Estimates, from a fitted model

Y3Zn3.3B10Pt29Cl0.7 is associated with an ML-estimated specific electrical resistance of 6.4 μΩ·cm.